Neural-network predictions for possibly hypothetical materials (not simulated directly)

ML-r²SCAN+rVV10 with HSE06 band edges run on cubic ZnS(100)/AlGaN2(100) [wurtzite (11-20)] finished: valence band offset of ZnS with respect to AlGaN2 = -0.17 eV
ML-r²SCAN+rVV10 run on Zr3Ir3SbP2 (Pnma), (101) surface finished: workfunction = 3.92 eV
ML-HSEsol run on ZnB12H12 (C2/m) finished: ΔEf = -0.16 eV per atom
ML-r²SCAN+rVV10 run on SbMgSe5 (P-1) finished: estimated VBM–CBM gap = 0.53 eV